Machine-learning estimates, not calculations

surrogate r2SCAN+rVV10 gives Pt(111)/YB2(10−11) (remark: this method has passed no lab check, and failed one on pairs that react) a separation work of 4.08 J m⁻².

surrogate r2SCAN+rVV10 gives LaCuO3(11-20) grown on bcc W(110) an ideal work of separation (W_sep) of 4.83 J m⁻².

surrogate r2SCAN+rVV10 gives TiAl3(112) grown on Sr3BiN(110) (remark: this method failed a lab check: work of separation) an ideal work of separation (W_sep) of 0.86 J m⁻².

surrogate r2SCAN+rVV10 predicts that Cu(001)/Si-terminated La2SiO5(010) (remark: this method failed a lab check: a work of adhesion's change between two substrates) has a separation work of 0.92 J m⁻².

surrogate r2SCAN+rVV10 predicts that Mo(100) grown on V3S(110) has an ideal work of separation (W_sep) of 5.4 J m⁻².

surrogate r2SCAN+rVV10 predicts that Pd7Se2(001) grown on IrGe(001) has an ideal work of separation (W_sep) of 2.79 J m⁻².

surrogate r2SCAN+rVV10 gives K2Se(111) grown on CaCN2(01-12) an ideal work of separation (W_sep) of 0.27 J m⁻².

surrogate r2SCAN+rVV10 predicts that YSi(111) grown on Ti5Te4(110) has an ideal work of separation (W_sep) of 1.09 J m⁻².

surrogate r2SCAN+rVV10 gives LiCl(100) grown on Sr4As2O(001) an ideal work of separation (W_sep) of 0.49 J m⁻².

surrogate r2SCAN+rVV10 gives YB2(10-11) grown on YAg(100) an ideal work of separation (W_sep) of 2.35 J m⁻².

surrogate r2SCAN+rVV10 gives hexagonal Co(0001) grown on KNO3(11-20) (remark: this method failed a lab check: work of separation) an ideal work of separation (W_sep) of 0.72 J m⁻².

surrogate r2SCAN+rVV10 predicts that ScS(100) grown on RhSi(100) has an ideal work of separation (W_sep) of 1.7 J m⁻².